Approximate values from a learned model for possibly hypothetical materials (not calculations):

| crystal | theory | interface energy E_int [J/m2] |
|---|---|---|
| CaMg2 on InP(110) | ML-DFT (r2SCAN) | -1.2 |
| W2B/AlP(001) contact | ML-DFT (r2SCAN) | 2.0 |
| Cr2AlC on Si(001) | ML-DFT (r2SCAN) | 1.3 |
| ScNiGa2/In2AsP(001) contact | ML-DFT (r2SCAN) | 0.2 |
| Gd5Si3/ZnO(0001) contact | ML-DFT (r2SCAN) | -4.3 |
| MoPt2Si3/InAlP2(001) contact | ML-DFT (r2SCAN) | 0.8 |
| Co2Si on β-Ga2O3(001) | ML-DFT (r2SCAN) | 1.9 |
| MoRh3/AlGaN2(0001) contact | ML-DFT (r2SCAN) | 1.5 |
| ScB12/GaN(000-1) contact | ML-DFT (r2SCAN) | 0.7 |
| PtZn/SiGe(110) contact | ML-DFT (r2SCAN) | 0.3 |
| VIr/AlSb(001) contact | ML-DFT (r2SCAN) | 0.8 |
| TiCr2/Ga2AsSb(001) contact | ML-DFT (r2SCAN) | 0.4 |
| Mo2B/CdS(0001) contact | ML-DFT (r2SCAN) | 1.2 |
| Sc3Si5/GaN(10-10) contact | ML-DFT (r2SCAN) | 0.1 |
| TaS2 on InGaAs2(110) | ML-DFT (r2SCAN) | 0.4 |
| Zr3Ga2/AlGaN2(0001) contact | ML-DFT (r2SCAN) | -0.1 |
| Pt2Sn3/H-terminated diamond(111) contact | ML-DFT (r2SCAN) | -0.2 |
| RhSi on InGaP2(110) | ML-DFT (r2SCAN) | 1.1 |
| K/c-BN(001) contact | ML-DFT (r2SCAN) | 4.2 |
| ZrW2 on Si(111) | ML-DFT (r2SCAN) | -0.1 |
| CaAl2/AlSb(001) contact | ML-DFT (r2SCAN) | 0.2 |
| C49-TiSi2/GaN(0001) contact | ML-DFT (r2SCAN) | 0.7 |
| TiZn2/AlGaSb2(110) contact | ML-DFT (r2SCAN) | 0.8 |
| Ti2Pd3/GaN(000-1) contact | ML-DFT (r2SCAN) | 0.7 |
| Ti3Rh5/β-Ga2O3(100) contact | ML-DFT (r2SCAN) | -0.4 |
| V3Sn/6H-SiC(0001) contact | ML-DFT (r2SCAN) | 1.6 |
| WSi2/Ga2AsP(001) contact | ML-DFT (r2SCAN) | 2.0 |
| NbPd3/diamond(100) contact | ML-DFT (r2SCAN) | 4.3 |
| Pt3Pb/Si(110) contact | ML-DFT (r2SCAN) | -2.4 |
| Nb3In/Ga2AsSb(001) contact | ML-DFT (r2SCAN) | 0.4 |
| Pt3Si/InAlP2(001) contact | ML-DFT (r2SCAN) | 0.3 |
| Au2Bi/Si(111) contact, with Al segregated at the interface | ML-DFT (r2SCAN) | 0.2 |